Estimated by a model fitted to DFT

Q: What does estimated r2SCAN+rVV10 give for P6/mmm LaGa2(10-11) on Fm-3m SnTe(100) (remark: this method failed a lab check: work of separation)?
A: The interface separation energy is 1.13 J m-2.

Q: What does estimated r2SCAN+rVV10 give for Pm-3m LaMg(100) on I-42m Cu2WS4(001) (remark: this method failed a lab check: work of separation)?
A: The interface separation energy is 2.02 J m-2.

Q: What does estimated r2SCAN+rVV10 give for Pm-3m ThRh3(110) on P4/mmm MnPt(001)?
A: The interface separation energy is 4.65 J m-2.

Task: estimate the estimated r2SCAN+rVV10 result for P6_3/mmc Pr(0001) on P6_3/mmc Er(0001).
Answer: interface separation energy 2.15 J m-2

Q: What does estimated r2SCAN+rVV10 give for P4_2/mnm RuO2(101) on Cmcm TlI(010) (remark: this method failed a lab check: work of separation)?
A: The interface separation energy is 0.56 J m-2.

Task: estimate the estimated r2SCAN+rVV10 result for I4/mcm KN3(100) on Fd-3m Si(111).
Answer: interface separation energy 0.82 J m-2

Q: What does estimated r2SCAN+rVV10 give for K(110) on TiO2(101) (anatase structure) (remark: this method failed a lab check: a work of adhesion's change between two substrates)?
A: The work of interfacial separation per unit area is 1.05 J m-2.

Q: What does estimated r2SCAN+rVV10 give for the Na(110)–B-terminated ScB2(11−21) interface (remark: this method has passed no lab check, and failed one on pairs that react)?
A: The work of interfacial separation per unit area is 1.46 J m-2.

Q: What does estimated r2SCAN+rVV10 give for Pmmn Cu3Al(021) on Fm-3m Au(111)?
A: The interface separation energy is 2.82 J m-2.

Q: What does estimated r2SCAN+rVV10 give for Fm-3m Pd(100) on I4_1/amd Zr9S2(001)?
A: The interface separation energy is 5.03 J m-2.

Task: estimate the estimated r2SCAN+rVV10 result for Fm-3m NbC(100) on P-42_1m BaS3(001) (remark: this method failed a lab check: work of separation).
Answer: interface separation energy 0.73 J m-2

Task: estimate the estimated r2SCAN+rVV10 result for I4/mcm CoSn2(110) on I-42m V3S(101).
Answer: interface separation energy 2.81 J m-2

Q: What does estimated r2SCAN+rVV10 give for P63/mmc Cd(10-10) on Fm-3m Fe3Al(110)?
A: The interface separation energy is 2.15 J m-2.

Task: estimate the estimated r2SCAN+rVV10 result for I4/mcm V5Si3(100) on P6_3/mmc Hf(10-10).
Answer: interface separation energy 4.31 J m-2

Q: What does estimated r2SCAN+rVV10 give for F-43m GaAs(100) on R-3m CuInO2(11-20)?
A: The interface separation energy is 1.18 J m-2.

Task: estimate the estimated r2SCAN+rVV10 result for P6/mmm HfB2(0001) on Pnnm FeAs2(010) (remark: this method failed a lab check: work of separation).
Answer: interface separation energy 3.29 J m-2

Q: What does estimated r2SCAN+rVV10 give for P6_3/mmc Ru(0001) on Fm-3m Ac(111)?
A: The interface separation energy is 3.32 J m-2.

Q: What does estimated r2SCAN+rVV10 give for Fm-3m LaS(100) on Im-3 IrAs3(110) (remark: this method failed a lab check: work of separation)?
A: The interface separation energy is 1.94 J m-2.

Task: estimate the estimated r2SCAN+rVV10 result for Cmcm ZrSi2(021) on P-1 In4Sn3O12(001) (remark: this method failed a lab check: work of separation).
Answer: interface separation energy 2.08 J m-2

Q: What does estimated r2SCAN+rVV10 give for Pna2_1 ZnGeN2(100) on P-3m1 ZrSe2(0001)?
A: The interface separation energy is 0.48 J m-2.

Q: What does estimated r2SCAN+rVV10 give for P4_2/mnm IrO2(101) on C2/m Nb2Se(001)?
A: The interface separation energy is 2.3 J m-2.

Q: What does estimated r2SCAN+rVV10 give for Fm-3m GeTe(100) on P2_13 OsSi(100)?
A: The interface separation energy is 2.18 J m-2.

Q: What does estimated r2SCAN+rVV10 give for I4/mmm Ca4Bi2O(001) on Pm-3m Na3OCl(100)?
A: The interface separation energy is 0.88 J m-2.

Task: estimate the estimated r2SCAN+rVV10 result for F-43m ScNiSb(110) on Pmn2_1 Cu3AsS4(010).
Answer: interface separation energy 1.89 J m-2